According to ML-HSE06 + spin-orbit coupling, the Ge0.78125Si0.21875–Hg0.1875Zn0.5625Cd0.25S0.4375Se0.4375Te0.125 heterointerface, pseudomorphic on Si0.375Ge0.625(001) (remark: this method failed a lab check) has a conduction band step from the first layer to the second layer of -0.48 eV.
According to ML-r²SCAN, monoclinic B3Ge3La4Si10 in P2_1, monoclinic has a formation energy from the elements of -0.40 eV per atom.
At the ML-r2SCAN+rVV10 with HSE06 band edges level, a ZrGe (010) (Pnma)/CdSe (0001)B (P6_3mc) stack, coincidence cell 3 (remark: this method failed a lab check) shows an electron injection barrier of 0.05 eV.
According to ML-HSE, monoclinic CaDy2O4 in C2/m, monoclinic (remark: 4f levels left out) has a predicted electronic band gap of 4.93 eV.
At the ML-r2SCAN+U level, triclinic Ag2AlFeS4 in P-1, triclinic shows a modulus of rigidity (G) of 14.9 GPa.
According to ML-r²SCAN, cubic Cs2F6NaSc in Fm-3m, cubic has an electronic contribution to the dielectric constant from r2SCAN of 2.27.
According to ML-r2SCAN+rVV10 with HSE06 band edges, ZnWO4 (010) (P2/c)/Si (110) (Fd-3m), coincidence cell 4 has a valence band step from the substrate to the film of -3.39 eV.
At the ML-r2SCAN+U level, a neutral oxygen vacancy in rhombohedral Ni2O7Sr3 in R-3m, rhombohedral (O-rich growth conditions) shows a defect formation enthalpy ΔHf of 0.32 eV.
According to ML-r2SCAN+rVV10, amorphous Pt63Zr37 oxide (remark: a learned potential made the glass) has a density ρ of 6.94 g/cc.
At the ML-r²SCAN level, a (001)-oriented orthorhombic BaCu2Se4Sn surface in I222, orthorhombic shows an ionization potential (IP) of 5.14 eV.
At the ML-r2SCAN+rVV10 level, amorphous Ge12Se52S29Bi7 (remark: a learned potential made the glass) shows an energy of formation of -0.05 eV per atom.
According to ML-r2SCAN+rVV10, amorphous Si39Zn24Sn19Ga18 oxide (remark: a learned potential made the glass) has an energy of formation of -2.25 eV per atom.
At the ML-r²SCAN level, a (100)-oriented cubic Mg3NP surface in Pm-3m, cubic shows an ionization potential (IP) of 4.23 eV.
According to ML-HSE06 + spin-orbit coupling, the In0.125Al0.875As0.3125Sb0.6875–Cd0.5625Hg0.4375Te heterointerface, pseudomorphic on CdSe0.6875Te0.3125(110) (remark: this method failed a lab check) has a conduction band step from the first layer to the second layer of -0.63 eV.
According to ML-r²SCAN, Y3Tl on amorphous HfO2 (remark: a learned potential made the glass; this method failed a lab check) has an effective workfunction Φ_eff of 3.28 eV.
At the ML-r2SCAN with HSE06 band edges level, the interface between HfPt3 and 4H-SiC (000-1) (remark: this method failed a lab check) shows an electron injection barrier of 1.09 eV.
At the ML-r2SCAN+rVV10 level, amorphous Zn0.35Ga0.33Sn0.17In0.15O1.41 (remark: a learned potential made the glass) shows an energy of formation of -1.79 eV per atom.
At the ML-r2SCAN+rVV10 level, BrClF10 in C2 shows a predicted electronic band gap of 3.33 eV.
At the ML-r²SCAN level, a (10-1)-oriented monoclinic CDyFO3 surface in P2/c, monoclinic (from the bulk band edges) (remark: 4f levels left out) shows an ionization potential (IP) of 7.41 eV.
According to ML-r2SCAN+rVV10, a RuB2 (110) (Pmmn)/MnSb (10-10) (P6_3/mmc) stack (remark: this method failed a lab check) has a W_sep of 1.90 J/m².
At the ML-r2SCAN+rVV10 level, a (101)-oriented monoclinic As2CaSb2 surface in C2/m, monoclinic shows a specific surface energy of 0.52 J/m².
According to ML-GGA-PBEsol, monoclinic CuSn2Ti8 in C2/m, monoclinic has a formation energy from the elements of -0.19 eV per atom.
At the ML-r2SCAN+U and HSE06 level, monoclinic As4Fe3O14Sr in P2_1/c, monoclinic shows a high-frequency dielectric constant of 3.22.
At the ML-r²SCAN level, Ni with Ta in solid solution (400 K) shows a free energy change per solute atom on segregation from the bulk to grain boundaries of -0.52 eV.
At the ML-r2SCAN+U level, triclinic C15H9NO2 in P-1, triclinic (remark: without LO-TO splitting) shows a highest optical phonon frequency at Γ of 3144 cm-1.
At the ML-r²SCAN level, a (011)-oriented orthorhombic As4HfMgW2 surface in Pmma, orthorhombic shows a WF of 4.37 eV.
At the ML-r2SCAN+rVV10 level, rhombohedral As8S3 in R-3m, rhombohedral shows a formation energy from the elements of -0.03 eV per atom.
At the ML-DD-RSH-CAM with spin-orbit coupling level, monoclinic C18H16FNO2 in P2_1, monoclinic shows a predicted electronic band gap of 5.87 eV.
According to ML-r2SCAN+rVV10 with HSE06 band edges, KNiF3 (100) (Pm-3m)/LaAsTe (001) (Pnma) has a valence band step from the substrate to the film of -4.26 eV.
According to ML-r2SCAN+rVV10, PI3 in bilayer form (remark: this method failed a lab check) has a work of separation W_sep of 0.202 J/m².
According to ML-r²SCAN, monoclinic Al39Ca3CuEr3Pt2 in Cm, monoclinic has a K0 of 85 GPa.
According to ML-r²SCAN, a neutral oxygen vacancy in monoclinic BaO6TiY2 in C2/m, monoclinic (O-rich growth conditions) has a defect formation enthalpy ΔHf of 6.21 eV.